Estimated by a model fitted to DFT

Task: estimate the estimated HSE06 result for a pair made of boron on the magnesium site and zinc on the magnesium site in magnesium oxide (MgO).
Answer: binding energy (positive if they attract) (between neutral defects) 0.82 eV

Task: estimate the estimated HSE06 result for a pair made of germanium on the tungsten site and a missing tungsten atom in tungstenite (tungsten disulfide) (space group P63/mmc).
Answer: binding energy (positive if they attract) (Ge_W(0) + v_W(0) → Ge_W–v_W(0)) 0.63 eV

Task: estimate the surrogate HSE06 result for a pair made of iron on the boron site and titanium on the boron site in c-boron nitride.
Answer: binding energy (positive if they attract) (Fe_B(-1) + Ti_B(0) → Fe_B–Ti_B(-1)) 1.07 eV

Q: What does ML-estimated HSE06 give for a pair made of calcium on the titanium site and molybdenum on the titanium site in antiferrodistortive strontium titanate?
A: The binding energy (positive if they attract) (Fermi level at the conduction band's bottom) is -0.09 eV.

Task: estimate the ML-estimated HSE06 result for B on Hf's site next to Zr on Hf's site in monoclinic HfO2 (space group P21/c).
Answer: binding energy (positive if they attract) (B_Hf(-3) + Zr_Hf(0) → B_Hf–Zr_Hf(-3)) 0.13 eV

Task: estimate the ML-estimated HSE06 result for a pair made of sodium on the germanium site and a missing germanium atom in tetragonal germanium dioxide.
Answer: binding energy (positive if they attract) (Na_Ge(-1) + v_Ge(0) → Na_Ge–v_Ge(-1)) 2.36 eV

Q: What does ML-predicted HSE06 give for a pair made of phosphorus on the nitrogen site and sodium at an interstitial site in gallium nitride (GaN)?
A: The binding energy (positive if they attract) (between neutral defects) is 0.22 eV.

Q: What does surrogate HSE06 give for a pair made of lutetium on the zirconium site and titanium on the zirconium site in m-zirconia?
A: The binding energy (positive if they attract) (Fermi level at mid-gap) is 0.15 eV.

Task: estimate the ML-estimated HSE06 result for Be on In's site next to Hf on Ga's site in InGaZnO4 (space group P2/m) (an ordered alloy).
Answer: binding energy (positive if they attract) (Be_In(-1) + Hf_Ga(+1) → Be_In–Hf_Ga(0)) 0.57 eV

Q: What does ML-estimated HSE06 give for Be on Si's site next to In on C's site in 4H-SiC (space group P63mc)?
A: The binding energy (positive if they attract) (between neutral defects) is 3.75 eV.

Task: estimate the ML-estimated HSE06 result for As on O's site next to interstitial Li in beta-Ga2O3 (space group C2/m).
Answer: binding energy (positive if they attract) (Fermi level at mid-gap) -0.05 eV

Q: What does estimated HSE06 give for a pair made of hafnium on the tin site and sodium at an interstitial site in rutile tin dioxide (space group P42/mnm)?
A: The binding energy (positive if they attract) (between neutral defects) is 0.12 eV.

Q: What does surrogate HSE06 give for Al on Si's site next to Re on Si's site in α-quartz SiO2 (space group P3221)?
A: The binding energy (positive if they attract) (between neutral defects) is 4.09 eV.

Task: estimate the surrogate HSE06 result for a pair made of cobalt at an interstitial site and manganese at an interstitial site in silicon (Si).
Answer: binding energy (positive if they attract) (Fermi level at the valence band's top) -0.34 eV

Q: What does surrogate HSE06 give for a pair made of sulfur on the nitrogen site and tungsten on the aluminum site in aluminum nitride (AlN)?
A: The binding energy (positive if they attract) (Fermi level at the conduction band's bottom) is 1.96 eV.

Task: estimate the ML-estimated HSE06 result for a pair made of arsenic on the indium site and germanium on the indium site in indium phosphide (InP).
Answer: binding energy (positive if they attract) (As_In(0) + Ge_In(+1) → As_In–Ge_In(+1)) 0.13 eV

Task: estimate the ML-predicted HSE06 result for a pair made of an arsenic antisite on the gallium site and sodium on the gallium site in gallium arsenide (GaAs).
Answer: binding energy (positive if they attract) (between neutral defects) 2.25 eV

Task: estimate the ML-estimated HSE06 result for Sn on Al's site next to Ta on Al's site in alpha-Al2O3 (space group R-3c).
Answer: binding energy (positive if they attract) (Sn_Al(-1) + Ta_Al(0) → Sn_Al–Ta_Al(-1)) 1.09 eV

Task: estimate the ML-HSE06 result for a pair made of gallium on the oxygen site and beryllium at an interstitial site in sinoite (disilicon dinitride oxide).
Answer: binding energy (positive if they attract) (Ga_O(-2) + Be_i(0) → Ga_O–Be_i(-2)) 1.83 eV

Q: What does estimated HSE06 give for a pair made of bismuth on a lattice site and phosphorus on a lattice site in diamond (carbon)?
A: The binding energy (positive if they attract) (Bi_C(-1) + P_C(0) → Bi_C–P_C(-1)) is 0.68 eV.

Q: What does surrogate HSE06 give for a pair made of tellurium on the oxygen site and titanium on the indium site in c-indium oxide?
A: The binding energy (positive if they attract) (Fermi level at the host's own trapped hole's level) is -0.86 eV.

Task: estimate the estimated HSE06 result for a pair made of aluminum on the tungsten site and potassium at an interstitial site in 2H-tungsten diselenide (space group P63/mmc).
Answer: binding energy (positive if they attract) (Al_W(-3) + K_i(+1) → Al_W–K_i(-2)) 1.25 eV

Task: estimate the surrogate HSE06 result for Sc on Mo's site next to Sr on Mo's site in 2H-MoS2 (space group P63/mmc).
Answer: binding energy (positive if they attract) (between neutral defects) 1.04 eV

Task: estimate the surrogate HSE06 result for a pair made of oxygen on the germanium site and tin on the germanium site in zinc-blende Si0.5Ge0.5 (ordered alloy structure).
Answer: binding energy (positive if they attract) (between neutral defects) 0.48 eV